Estimated by a model fitted to DFT

rhombohedral LaAlO3 [R-3c], Li on La's site next to Sr on La's site by ML-predicted HSE06 hybrid DFT (remark: shallow levels aren't counted) → (+2/+1) level's depth below the conduction band minimum 5.29 eV
rutile SnO2, Ge_i diffusion, q = +2 by estimated r2SCAN meta-GGA → migration barrier 0.85 eV
ZnO, complex formed by copper on the zinc site and strontium on the zinc site by surrogate HSE06 hybrid DFT → Eb (Cu_Zn⁺¹ + Sr_Zn⁰ → (Cu_Zn-Sr_Zn)⁺¹, positive if bound) 0.14 eV
GaP, complex formed by sulfur on the phosphorus site and titanium on the gallium site by ML-predicted HSE06 hybrid DFT → Eb (S_P⁺¹ + Ti_Ga⁻¹ → (S_P-Ti_Ga)⁰, positive if bound) 0.89 eV
SiC [P63mc], Ni migration by the interstitial mechanism, 4H, charge +2 by ML-estimated r2SCAN meta-GGA → migration barrier 2.18 eV
cuprite (Cu2O), complex formed by germanium on the copper site and an oxygen monovacancy by ML-HSE06 hybrid DFT (remark: shallow levels aren't counted) → (0/−1) level relative to the valence band maximum 1.72 eV
2H-MoS2, complex formed by scandium on the molybdenum site and carbon at an interstitial site by estimated HSE06 hybrid DFT (remark: shallow levels aren't counted) → (+1/0) level relative to the valence band maximum 0.16 eV
GaN, Co_i diffusion, q = +3 by estimated r2SCAN meta-GGA → migration barrier 1.99 eV
CdTe, complex formed by bromine on the tellurium site and sodium at an interstitial site by surrogate HSE06 hybrid DFT → Eb (neutral pair from neutral constituents, positive if bound) -0.02 eV
bixbyite Sc2O3, V_Sc-mediated As_Sc diffusion, q = -3 by surrogate r2SCAN meta-GGA → migration barrier 2.35 eV
α-Al2O3 [R-3c, #167], complex formed by germanium on the aluminum site and lithium on the aluminum site by ML-estimated HSE06 hybrid DFT → Eb (Fermi energy at mid-gap, positive if bound) 1.18 eV
AlN, complex formed by carbon on the aluminum site and titanium on the aluminum site by surrogate HSE06 hybrid DFT → Eb (C_Al⁻³ + Ti_Al⁻¹ → (C_Al-Ti_Al)⁻⁴, positive if bound) 1.01 eV
rutile TiO2, complex formed by selenium on the oxygen site and fluorine at an interstitial site by surrogate HSE06 hybrid DFT (remark: shallow levels aren't counted) → (+3/+1) level relative to the valence band maximum 0.89 eV
AlAs, complex formed by barium on the aluminum site and iron at an interstitial site by ML-predicted HSE06 hybrid DFT → Eb (Ba_Al⁻¹ + Fe_i⁰ → (Ba_Al-Fe_i)⁻¹, positive if bound) 0.28 eV
o-HfO2 [Pca21, #29], complex formed by tantalum on the hafnium site and carbon at an interstitial site by surrogate HSE06 hybrid DFT → Eb (neutral pair from neutral constituents, positive if bound) 1.68 eV
monoclinic HfZrO4 [Pc, #7], complex formed by gallium on the zirconium site and lanthanum on the zirconium site, compositionally ordered alloy by ML-HSE06 hybrid DFT (remark: shallow levels aren't counted) → (0/−2) level's depth below the conduction band minimum 4.29 eV
tetragonal ZrSiO4 [I41/amd, #141], complex formed by beryllium on the zirconium site and germanium on the zirconium site by ML-predicted HSE06 hybrid DFT (remark: shallow levels aren't counted) → (+2/+1) level's depth below the conduction band minimum 6.33 eV
bixbyite In2O3, complex formed by magnesium on the indium site and copper at an interstitial site by ML-HSE06 hybrid DFT → Eb (Mg_In⁰ + Cu_i⁺² → (Mg_In-Cu_i)⁺², positive if bound) 1.3 eV
monoclinic InGaZnO4 [P2/m, #10], complex formed by sodium on the indium site and strontium on the indium site, compositionally ordered alloy by estimated HSE06 hybrid DFT (remark: shallow levels aren't counted) → (−2/−3) level relative to the valence band maximum 1.6 eV
β-Ga2O3, interstitial vanadium diffusion, q = +4 by ML-HSE06 hybrid DFT → migration barrier 0.96 eV
zircon-type HfSiO4, complex formed by indium on the hafnium site and yttrium on the hafnium site by ML-predicted HSE06 hybrid DFT → Eb (In_Hf⁺¹ + Y_Hf⁰ → (In_Hf-Y_Hf)⁺¹, positive if bound) 0.28 eV
2H-WSe2 [P63/mmc], interstitial K next to interstitial K by ML-estimated HSE06 hybrid DFT → Eb (Fermi energy at the valence band edge, positive if bound) -0.32 eV
zinc-blende SiGe, complex formed by nickel at an interstitial site and oxygen at an interstitial site, compositionally ordered alloy by ML-predicted HSE06 hybrid DFT → Eb (Fermi energy at the conduction band edge, positive if bound) 0.37 eV
baddeleyite (ZrO2), complex formed by silver on the zirconium site and zinc on the zirconium site by ML-predicted HSE06 hybrid DFT → Eb (Ag_Zr⁰ + Zn_Zr⁺¹ → (Ag_Zr-Zn_Zr)⁺¹, positive if bound) 0.9 eV
diamond (C), complex formed by a substitutional boron impurity and chlorine at an interstitial site by ML-estimated HSE06 hybrid DFT (remark: shallow levels aren't counted) → (0/−1) level relative to the valence band maximum 4.29 eV
diamond-cubic Ge [Fd-3m], O on Ge's site next to interstitial F by surrogate HSE06 hybrid DFT → Eb (neutral pair from neutral constituents, positive if bound) 1.65 eV
beta-Si3N4, complex formed by sodium on the silicon site and zinc on the silicon site by ML-HSE06 hybrid DFT (remark: shallow levels aren't counted) → (−2/−3) level relative to the valence band maximum 2.27 eV
sphalerite (ZnS), complex formed by germanium on the zinc site and nitrogen at an interstitial site by surrogate HSE06 hybrid DFT (remark: shallow levels aren't counted) → (+1/−1) level relative to the valence band maximum 2.3 eV
sinoite (Si2N2O), complex formed by iron on the silicon site and an oxygen-on-nitrogen antisite by estimated HSE06 hybrid DFT (remark: shallow levels aren't counted) → (−1/−3) level relative to the valence band maximum 5.95 eV
GaAs, complex formed by calcium on the gallium site and cadmium on the gallium site by surrogate HSE06 hybrid DFT → Eb (Fermi energy at the valence band edge, positive if bound) 0.03 eV
Si, complex formed by a substitutional palladium impurity and carbon at an interstitial site by ML-estimated HSE06 hybrid DFT → Eb (Pd_Si⁻¹ + C_i⁰ → (Pd_Si-C_i)⁻¹, positive if bound) 1.71 eV
zinc-blende BAs, V_B-mediated Be_B diffusion, q = +2 by ML-r2SCAN meta-GGA → migration barrier 3.13 eV